Estimates for ideal, clean interfaces

Task: estimate the ML-r²SCAN+rVV10 result for tetragonal SnF4(001) grown on orthorhombic AgCuS(110).
Answer: work of separation 0.51 J/m²

Q: What does ML-r²SCAN+rVV10 give for cubic ZrIr3(111) grown on monoclinic Pt3Si(110)?
A: The work of separation is 4.7 J/m².

Q: What does ML-r²SCAN+rVV10 give for P-3m1 Sb2Te(0001) on P6/mmm BaAg5(10-10)?
A: The work of separation is 1.16 J/m².

Q: What does ML-r²SCAN+rVV10 give for P4132 Mo3Al2C(110) on Pm-3m ZrRh3(110)?
A: The work of separation is 4.98 J/m².

Q: What does ML-r²SCAN+rVV10 give for P-62m TaN(10-10) on Fm-3m KI(110) (remark: this method failed a lab check: work of separation)?
A: The work of separation is 0.93 J/m².

Q: What does ML-r²SCAN+rVV10 give for P63/m Ba4Ta2O9(0001) on Fd-3m Mg2GeO4(111)?
A: The work of separation is 0.93 J/m².

Task: estimate the ML-r²SCAN+rVV10 result for cubic LaRu2(111) grown on L12 NbRh3(111).
Answer: work of separation 3.53 J/m²

Q: What does ML-r²SCAN+rVV10 give for bcc Ta(110) grown on trigonal SiTe2(0001)?
A: The work of separation is 2.96 J/m².

Q: What does ML-r²SCAN+rVV10 give for C15 YNi2(100) grown on trigonal MgBe2N2(0001) (remark: this method failed a lab check: work of separation)?
A: The work of separation is 1.62 J/m².

Q: What does ML-r²SCAN+rVV10 give for PbFCl-type LaSF(001) grown on cubic CsCl(110)?
A: The work of separation is 0.31 J/m².

Task: estimate the ML-r²SCAN+rVV10 result for Fm-3m Cs2TeBr6(111) on Cmcm La3TaO7(110).
Answer: work of separation 0.44 J/m²

Task: estimate the ML-r²SCAN+rVV10 result for foordite SnNb2O6(001) grown on rhombohedral LiNbO3(11-20).
Answer: work of separation 1.38 J/m²